Note: every value here is a machine-learned estimate of the named method's result; none was calculated or measured. Some random noise has been added.

We report the surrogate HSE06 neutral-pair binding energy for the Cr-on-Ga substitution and an extra Ag atom between lattice sites in adjacent positions in the crystalline InGaZnO4, with Ga and Zn ordered in rows lattice as 0.06 eV.
The surrogate HSE06 number for the binding energy (drop in energy from two distant neutral defects to one neutral pair) of S occupying one O site and As substituting for O side by side in Y2O3 (Ia-3) is 0.49 eV.
For the 1NN complex of one Sb atom in place of a host Se atom with Re substituting for W in WSe2 (P63/mmc), we find the surrogate HSE06 complex binding energy (sum of the two neutral formation energies minus that of the neutral pair) to be 0.40 eV.
For the pairwise binding energy of one S atom in an interstitial position and an interstitial B atom on neighbouring sites in SnO (remark: all defects neutral), surrogate HSE06 yields 0.13 eV.
With exchange and correlation described by surrogate HSE06, the binding energy (energy released when two neutral defects form a neutral pair) for a complex of interstitial Cl and the Mo_i defect at nearest-neighbour separation in SrTiO3 (I4/mcm) is 3.4 eV.
